{"formula": "Sc3ErO6 (scandium erbium oxide)", "sg": "Ia-3", "xc": "ML-hybrid DFT (HSE06)", "remark": "4f levels left out", "estimated energy gap [eV]": 5.56}
{"formula": "TbHg(100) [Pm-3m] covered by Hf3Te2(001) [I4/mmm], coincidence cell 3", "xc": "ML-r2SCAN+rVV10", "remark": "this method failed a lab check", "work of separation (WoS) [J m-2]": 1.64}
{"formula": "P2PdO4", "sg": "P4/ncc", "case": "(102) surface", "xc": "ML-DFT (r2SCAN)", "surface energy σ [J m-2]": 0.29}
{"formula": "crystalline W3Ir/a-ZrO2 interface, interfacial oxygen 7 nm⁻²", "xc": "ML-DFT (r2SCAN)", "remark": "a learned potential made the glass", "W_sep (unrelaxed) [J m-2]": 2.56}
{"formula": "KNa2SbSe4", "sg": "I-42m", "xc": "ML-HSE06+D3", "estimated energy gap [eV]": 2.36}
{"formula": "ZnSbO4", "sg": "Pbcn", "xc": "ML-r2SCAN+U", "hole eff. mass [m0]": 3.4}
{"formula": "ZrO2–TiO2–SiO2–Y2O3 glass (38.5 mol% ZrO2, 31 mol% TiO2, 23.5 mol% SiO2, 7 mol% Y2O3)", "xc": "ML-r2SCAN+rVV10", "remark": "a learned potential made the glass", "ΔE_form [eV per atom]": -3.43}
{"formula": "CoRh2Sn2", "sg": "Ibam", "xc": "ML-DFT (r2SCAN)", "estimated energy gap [eV]": 0.00}
{"formula": "SiO2–CaO–MgO glass (60 mol% SiO2, 35 mol% CaO, 5 mol% MgO)", "xc": "ML-r2SCAN+rVV10", "remark": "a learned potential made the glass", "mass density [g/cm^3]": 2.69}
{"formula": "Cu2ZnTeSe2S2", "sg": "C2", "case": "Ge substitutional on Te, in the growth limit that most favours this defect", "xc": "ML-r2SCAN with HSE06 band edges", "remark": "further charges may be stable", "formation energy with the Fermi level at midgap [eV]": 1.17}
{"formula": "SiO2–BaO–TiO2–B2O3 glass (74.9 mol% SiO2, 12.3 mol% BaO, 10.3 mol% TiO2, 2.6 mol% B2O3)", "xc": "ML-r2SCAN+rVV10", "remark": "a learned potential made the glass", "Young's modulus E [GPa]": 56}
{"formula": "K2BiPaO6 (potassium bismuth protactinium oxide)", "sg": "P23", "case": "(211) facet", "xc": "ML-DFT (r2SCAN)", "ionization potential [eV]": 4.85}